Surrogate-model predictions (not first-principles results).

## BaYNaO$_{3}$ (barium yttrium sodium oxide) (space group P2$_{1}$/m)
ML-r2SCAN results
high-frequency dielectric constant: 3.54